Estimated by a model fitted to DFT

SiC (110) [F-43m] on a NdAlO3 (11-20) substrate
functional: ML-r2SCAN+rVV10
work per unit area to separate the interface into two free surfaces: 3 J/m^2

Ni3P (110) on a rhombohedral GeTe (11-20) substrate
functional: ML-r2SCAN+rVV10
remark: this method failed a lab check: work of separation
work per unit area to separate the interface into two free surfaces: 1.5 J/m^2

Li2ZrF6 (10-10) on an AgInO2 (01-12) substrate
functional: ML-r2SCAN+rVV10
work per unit area to separate the interface into two free surfaces: 0.4 J/m^2

ZrRu (100) on a NbGe2 (10-10) substrate
functional: ML-r2SCAN+rVV10
work per unit area to separate the interface into two free surfaces: 4 J/m^2

I41md NbP(101) on Fm-3m SnTe(111)
functional: ML-r2SCAN+rVV10
remark: this method failed a lab check: work of separation
work per unit area to separate the interface into two free surfaces: 1.1 J/m^2

Ti2N (111) on a TiIr3 (110) substrate
functional: ML-r2SCAN+rVV10
work per unit area to separate the interface into two free surfaces: 5.7 J/m^2

Ta (110) on an ErMg (100) substrate
functional: ML-r2SCAN+rVV10
work per unit area to separate the interface into two free surfaces: 3 J/m^2

P63/mmc Os(0001) on Cmc21 Ag2GeS3(100)
functional: ML-r2SCAN+rVV10
remark: this method failed a lab check: work of separation
work per unit area to separate the interface into two free surfaces: 2.1 J/m^2

PtTe (0001) on a Cu3Sn (001) substrate
functional: ML-r2SCAN+rVV10
work per unit area to separate the interface into two free surfaces: 0.8 J/m^2

Nb3Te (111) on a Hf3AlN (001) substrate
functional: ML-r2SCAN+rVV10
work per unit area to separate the interface into two free surfaces: 3.3 J/m^2

film of Ga (010) on Mo-ended Mo3Si (110)
functional: ML-r2SCAN+rVV10
remark: this method has passed no lab check, and failed one on pairs that react
reversible work per unit area to separate the interface into two free surfaces: 4.3 J/m^2

PrHg (110) on a Bi2Te3 (0001) substrate
functional: ML-r2SCAN+rVV10
remark: this method failed a lab check: work of separation
work per unit area to separate the interface into two free surfaces: 1.2 J/m^2

P63/mmc Ti2AlN(0001) on P-3m1 CaCd2As2(0001)
functional: ML-r2SCAN+rVV10
remark: this method failed a lab check: work of separation
work per unit area to separate the interface into two free surfaces: 2.6 J/m^2

Cu (111) on a Pt3Ge (101) substrate
functional: ML-r2SCAN+rVV10
work per unit area to separate the interface into two free surfaces: 3.2 J/m^2

Ru (10-10) on a RuGa2 (111) substrate
functional: ML-r2SCAN+rVV10
remark: this method failed a lab check: work of separation
work per unit area to separate the interface into two free surfaces: 3.9 J/m^2

NiAl(110) on Nb-ended NbB2(0001) (aluminium diboride structure)
functional: ML-r2SCAN+rVV10
remark: this method has passed no lab check, and failed one on pairs that react
reversible work per unit area to separate the interface into two free surfaces: 4.4 J/m^2

ZrTe2 (0001) on a CsCuO (100) substrate
functional: ML-r2SCAN+rVV10
remark: this method failed a lab check: work of separation
work per unit area to separate the interface into two free surfaces: 0.5 J/m^2

FeNi3 (100) on a cubic C (110) substrate
functional: ML-r2SCAN+rVV10
remark: this method failed a lab check: work of separation
work per unit area to separate the interface into two free surfaces: 4.7 J/m^2

P4/nmm Ta2Se(001) on Fm-3m ThO2(111)
functional: ML-r2SCAN+rVV10
remark: this method failed a lab check: work of separation
work per unit area to separate the interface into two free surfaces: 0.4 J/m^2

Ir(111) on NiGe(210) (MnP structure)
functional: ML-r2SCAN+rVV10
remark: this method has passed no lab check, and failed one on pairs that react
reversible work per unit area to separate the interface into two free surfaces: 3.4 J/m^2

Cs2SnCl6 (100) on a SrTe (100) substrate
functional: ML-r2SCAN+rVV10
work per unit area to separate the interface into two free surfaces: 0.2 J/m^2

Hf5Si3 (10-10) on a CuGaSe2 (110) substrate
functional: ML-r2SCAN+rVV10
remark: this method failed a lab check: work of separation
work per unit area to separate the interface into two free surfaces: 2.6 J/m^2

TbHg (100) on a Zn (0001) substrate
functional: ML-r2SCAN+rVV10
work per unit area to separate the interface into two free surfaces: 2.1 J/m^2

Ca3Ti2O7 (100) on a BaWO4 (001) substrate
functional: ML-r2SCAN+rVV10
work per unit area to separate the interface into two free surfaces: 1.2 J/m^2